Properties predicted by machine learning

Calculations on a-Si0.62Sr0.28Y0.1O1.67 with ML-r²SCAN with HSE06's shift (remark: a learned potential made the glass; this method failed a lab check) yield an estimated optical gap E_opt from Tauc extrapolation of 6.36 eV. With ML-r²SCAN+rVV10, we obtain for (CO)(PF6) [Pc] a shear modulus G of 6.3 GPa. With ML-r2SCAN meta-GGA, we obtain for Sr2In2Ni5Ag3Pt5 [Cccm] an estimated band gap of 0.00 eV. Calculations on ZnH8C6O4 [P-1] with ML-r2SCAN meta-GGA (remark: without LO-TO splitting) yield a highest-frequency Γ mode without LO–TO splitting of 3229 cm⁻¹.